Machine-learning estimates, not calculations

## monoclinic HfO2 (P21/c), barium replacing a hafnium atom paired with iron replacing a hafnium atom
ML-estimated HSE06 results
remark: shallow levels aren't counted
ε(0/-1) referenced to the valence band edge: 1.1 eV

## diamond, O at a site normally held by C in the first coordination shell of the C_i defect
ML-estimated HSE06 results
remark: shallow levels aren't counted
E(+2/+1) − E_VBM: 0.31 eV

## 4H-SiC (P63mc), vanadium (V, which isn't a vacancy) on Si's site next to interstitial K
ML-predicted HSE results
remark: shallow levels aren't counted
(+/2+) defect level above the top of the valence band: 0.66 eV

## Hf0.5Zr0.5O2 in hafnia's polar orthorhombic form, with Hf and Zr in alternate (001) planes, nearest-neighbor pair of a Fe_i interstitial and Sc substituting for Hf
ML-estimated HSE06 results
remark: shallow levels aren't counted
E(+1/0) − E_VBM: 2.79 eV